Estimates from a network trained on simulations for materials that may not exist

Calculations on the Ta<sub>In</sub> defect in AgInTeS (Cc, no. 9) with ML-DD-RSH-CAM (remark: further charges may be stable) yield an acceptor ionization energy (0/1-) of 1.74 eV.